* B2 Ca1 F8 [#62], F$_{Ca}$: ML-r2SCAN with HSE06 band edges (remark: further charges may be stable) transition level above valence band (0/-1) 3.14 eV
* C$_{7}$H$_{14}$ClN$_{10}$NdO$_{6}$ [#2], V$_{H}$: ML-r2SCAN+rVV10 with HSE06 band edges (remark: further charges may be stable; 4f levels left out) transition level above valence band (0/-1) 2.06 eV
* SrHfO3 [Imma], O vacancy: ML-PBE0 (remark: further charges may be stable) transition level above valence band (0/-1) 5.81 eV
* O3 Y2 [#206], Zr$_{Y}$: ML-r2SCAN with HSE06 band edges (remark: further charges may be stable) transition level above valence band (0/-1) 5.27 eV
* Mg4ScAl3Ag4S12 [Pmma], Ag vacancy: ML-HSE06 (remark: further charges may be stable) transition level above valence band (0/-1) 0.16 eV
* Cd1 P2 Si1 [#122], P$_{Cd}$: ML-r2SCAN with HSE06 band edges (remark: further charges may be stable) transition level above valence band (0/-1) 1.33 eV
* HgAlSbTe [R3m], N on Te's site: ML-r2SCAN+rVV10 with HSE06 band edges (remark: further charges may be stable) transition level above valence band (0/-1) 0.00 eV
* TiSnO3 [P21/m], N on O's site: ML-r2SCAN+rVV10 with HSE06 band edges (remark: further charges may be stable) transition level above valence band (0/-1) 0.58 eV
* ordered Hf$_{0.5}$Zr$_{0.5}$O$_{2}$ [#65], N$_{O}$: ML-HSE06 (remark: further charges may be stable) transition level above valence band (0/-1) 1.75 eV
* SrSnO3 [Pnma], N on O's site: ML-r2SCAN with HSE06 band edges (remark: further charges may be stable) transition level above valence band (0/-1) 2.42 eV
* O4 Sn1 Zn2 [#74], N$_{O}$: ML-r2SCAN with HSE06 band edges (remark: further charges may be stable) transition level above valence band (0/-1) 1.53 eV
* Ag1 As2 Ga3 Se2 [#115], Mg$_{Ga}$: ML-HSE06 (remark: further charges may be stable) transition level above valence band (0/-1) 0.06 eV